A fitted model's guesses for possibly hypothetical materials

We ran ML-r2SCAN + SOC on Ca<sub>4</sub>SnAs<sub>4</sub> [P2<sub>1</sub>2<sub>1</sub>2<sub>1</sub>] and found that its magnitude of the conduction-band spin splitting is 0.1 meV. When VPdAlGa [P-43m] is calculated with ML-DFT-r2SCAN, the relative change in magnetic moment per unit volumetric strain, (dM/M)/(dV/V) is 1.01. When C<sub>5</sub>H<sub>6</sub>OBr [P2<sub>1</sub>/c] is calculated with ML-r2SCAN + SOC, the k-linear spin-splitting coefficient of the valence band is 0.0000 eV Å. We ran ML-r2SCAN+rVV10 shifted to the HSE06 gap on MgZnSn2As4 [I-4] and found that its birefringence at 589 nm is 0.078.